Estimated by a model fitted to DFT

cubic Cu (111) on top of monoclinic TaTe2 (20-1); ML-predicted r2SCAN+rVV10; work of separation per unit area: 1.21 J/m^2
cubic ScPd3 (110) on top of monoclinic Ga2Se3 (010); ML-predicted r2SCAN+rVV10 (remark: this method failed a lab check: work of separation); work of separation per unit area: 2.05 J/m^2
P63/mmc Mg(10-11) on Fd-3m MgAl2O4(100); ML-predicted r2SCAN+rVV10 (remark: this method failed a lab check: work of separation); work of separation per unit area: 1.87 J/m^2
Sn(100) on Al2O3(11−20) (corundum structure); ML-predicted r2SCAN+rVV10 (remark: this method failed a lab check: a work of adhesion's change between two substrates); interface separation energy: 0.57 J/m^2